Within ML-r2SCAN, quasi-harmonic to first order, CoPt2 in R-3m is found to have an α$_V$/3 at 300 K (r2SCAN) of 11 ×10⁻⁶ K⁻¹.

The (100) surface of Li2AgP in Cmcm was studied in ML-r²SCAN, where its ionization potential (IP) equals 3.2 eV.

Within ML-r2SCAN+rVV10, the (100) surface of PdCu in Pm-3m is found to have an electron work function of 4.9 eV.

The (110) surface of NaIn2PTe2 in I-4m2 was studied in ML-r2SCAN+rVV10, where its ionization potential (IP) equals 5.3 eV.

Within ML-RPBE, a (102) slab of Pt$_2$PdSb in P4/mmm, #123 is found to have an E$_{ads}$ of OH (RPBE) of 0.6 eV.

Within ML-r2SCAN+U, Fe and Mg on each other's sites in MgFe2(PO4)2 in P1 (charge: 0) is found to have an energy cost of swapping two nearby atoms of -0.1 eV.

Within ML-HSE06 on a learned potential's paths, Zn migration by the vacancy mechanism in Y2ZnTi2S7 in P63/mmc (charge: 1, path: the easiest) is found to have a migration barrier of 0.9 eV.

Within ML-r2SCAN+rVV10, single-layer MoSSe (Se side down) supported on PdTe$_2$ is found to have an unrelaxed W$_{sep}$ of 0.3 J/m^2.

Within ML-r²SCAN, C$_7$HClKNO$_4$ in P2$_1$/c, #14 is found to have an electronic dielectric permittivity ε$_{el}$ (r2SCAN meta-GGA) of 3.1.

Within ML-r2SCAN with hybrid band edges, the 3C-SiC/Be$_{0.6}$Tb$_{0.4}$O$_{1.2}$ interface (remark: a learned potential made the glass; this method failed a lab check; 4f levels left out) is found to have a ΔE$_c$ (Be$_{0.6}$Tb$_{0.4}$O$_{1.2}$ relative to 3C-SiC) of 3.3 eV.

Within ML-r2SCAN with HSE06's shift, amorphous Ge44Se20Zn19Y17 oxide (remark: a learned potential made the glass; this method failed a lab check) is found to have an estimated E$_g$ (Tauc) of 4.4 eV.

Within ML-r2SCAN+rVV10, a neutral missing S atom (v$_{S}$) in K$_4$LiAgBi$_2$S$_8$ in P2/c, #13 (at the S-rich extreme) is found to have a formation energy of 0.3 eV.

Within ML-r²SCAN, Ti$_2$AlZn$_2$Co$_3$Mo$_2$C$_3$ in R-3m, #166 is found to have an estimated band gap E$_g$ of 0.0 eV.

A (110) slab of Al$_2$CoBi in F-43m, #216 was studied in ML-r²SCAN, where its oxygen adsorption energy calculated with the r²SCAN functional equals -1.4 eV.

Within ML-r2SCAN+rVV10 with HSE06 band edges, P63mc GaN(10-10) on I4/mmm Ca4P2O(001) is found to have a ΔE$_v$ (GaN relative to Ca$_4$P$_2$O) of -1.2 eV.

Within ML-r2SCAN+D3, Al-As-Sb-Ga-Se glass (25 at.% As, 23 at.% Sb, 13 at.% Ga and 8 at.% Se, balance Al) (remark: a learned potential made the glass) is found to have an estimated band gap excluding tail states of 1.7 eV.